At the ML-DFT-r2SCAN level, Pt7SnAs2Te2 [I4/mmm] shows a luminous transmittance of a 10 nm thick film of 18 %. At the ML-DFT-r2SCAN level, YPdAuGe2 [Fmm2] shows a luminous transmittance of a 10 nm thick film of 30 %.